Calculated results with some random noise added

| Formula | Space group | System | Theory | Remark | Result |
|---|---|---|---|---|---|
| 2H-WS2 | P63/mmc | nearest-neighbour configuration of a vacancy on the S sublattice and a vacancy on the S sublattice | approximate HSE06 | v_S–v_S(-2) has its parts in two layers | pair binding energy at total charge -2 -0.04 eV |
| 4H-SiC | P63mc | C at a site normally held by Si and an extra F atom between lattice sites side by side | approximate HSE06 | C_Si–F_i can rearrange into a lower defect | binding energy associated with C_Si(0) + F_i(-1) → C_Si–F_i(-1) -0.29 eV |
| cuprite Cu2O | - | nearest-neighbour pair of a vacancy on the Cu sublattice and Na occupying one Cu site | approximate HSE06 | the host may rearrange around v_Cu(0) | binding energy evaluated at the valence band's top 0.32 eV |
| hafnon, HfSiO4 | - | N at a site normally held by O and the Y-on-Hf substitution on neighbouring sites | approximate HSE06 | N_O–Y_Hf(+4) may not be converged; the host may rearrange around N_O–Y_Hf(+4); N_O(+5) may not be converged; the host may rearrange around N_O(+5) | reaction energy gain for N_O(+5) + Y_Hf(-1) → N_O–Y_Hf(+4) 1.82 eV |
| 2H-MoS2 | P63/mmc | oxygen atom occupying a sulfur site next to substitutional titanium on the molybdenum sublattice | approximate HSE06 | - | binding energy of the complex formed via O_S(0) + Ti_Mo(0) → O_S–Ti_Mo(0) 0.67 eV |
| bixbyite In2O3 | Ia-3 | Ge on the In sublattice directly beside Zr substituting for In | approximate HSE06 | - | binding energy evaluated at the conduction band's bottom -0.4 eV |
| ZrSiO4 | I41/amd | single H interstitial adjacent to a single Y atom replacing Zr | approximate HSE06 | - | neutral binding energy 5.67 eV |
| zinc-blende GaAs | - | vacancy on the gallium site beside silicon replacing an arsenic atom | approximate HSE06 | Si_As–v_Ga(0) can rearrange into a lower defect; Si_As–v_Ga can rearrange into a lower defect; v_Ga can rearrange into a lower defect | energy gain upon Si_As(-1) + v_Ga(0) + h⁺ → Si_As–v_Ga(0) 1.72 eV |
| monoclinic ZrO2 | P21/c | La_Zr-Mg_Zr pair | approximate HSE06 | the host may rearrange around La_Zr–Mg_Zr(0) | E_B (neutral) 0.94 eV |
| HfZrO4 | Pc | complex of lanthanum on the zirconium site and strontium in place of one hafnium atom, an ordered alloy | approximate HSE06 | - | neutral-state association energy 0.47 eV |
| zinc-blende BN | - | Mg_B-S_N complex | approximate HSE06 | - | complex binding energy for total charge 0 -0.07 eV |
| β-Ga2O3 | C2/m | H_i-O_i complex | approximate HSE06 | - | binding energy (positive if they attract) (H_i(+1) + O_i(0) → H_i–O_i(+1)) 0.12 eV |
| cubic diamond (C) | - | P substituting for C beside a Be_C substitution | approximate HSE06 | - | association energy for Be_C(-1) + P_C(+1) → Be_C–P_C(0) 1.55 eV |
| monoclinic HfO2 | P21/c | complex of the Sn_Hf substitutional defect and Y on the Hf sublattice at nearest-neighbour separation | approximate HSE06 | the host may rearrange around Y_Hf(+1) | pair binding energy for a Fermi level at the host's own trapped hole's level 0.47 eV |
| wurtzite GaN | - | nearest-neighbour configuration of Ga at an interstitial site and one In atom in place of a host Ga atom | approximate HSE06 | - | neutral-state association energy -0.04 eV |
| quartz (SiO2) | P3221 | one F atom in place of a host O atom with Sn at a site normally held by Si as its nearest neighbour | approximate HSE06 | the host may rearrange around F_O(0) | neutral binding energy 1.67 eV |
| MgO | Fm-3m | Ti_Mg substitutional defect paired with a single Al atom replacing Mg at nearest-neighbour distance | approximate HSE06 | - | pair binding energy (Al_Mg(+1) + Ti_Mg(0) + e⁻ → Al_Mg–Ti_Mg(0)) -0.06 eV |
| antiferrodistortive SrTiO3 | - | interstitial H directly beside the La-on-Sr substitution | approximate HSE06 | sensitive to the host's soft mode; the perfect host can distort, which the reference lacks | binding energy for La_Sr(+1) + H_i(+1) → La_Sr–H_i(+2) -0.44 eV |
| B4 ZnO | - | Sn substituting for Zn and Ag occupying one Zn site on neighbouring sites | approximate HSE06 | - | binding energy in the neutral charge state 2.11 eV |
| β-Si3N4 | P63/m | B_Si-Ge_Si complex | approximate HSE06 | some electrons of B_Si–Ge_Si(-3) may be the host's own | reaction energy gain for B_Si(-1) + Ge_Si(-2) → B_Si–Ge_Si(-3) -0.91 eV |
| A-La2O3 | - | nearest-neighbour configuration of a vacancy on the La sublattice and the V_O defect | approximate HSE06 | the host may rearrange around v_La–v_O(0); the host may rearrange around v_La(0) | binding energy with pair and constituents neutral 5.67 eV |
| alpha-Al2O3 | - | first-neighbour pair formed by one O atom in an interstitial position and the O interstitial | approximate HSE06 | - | stabilization energy of the pair in O_i(-2) + O_i(0) → O_i–O_i(-2) 0.67 eV |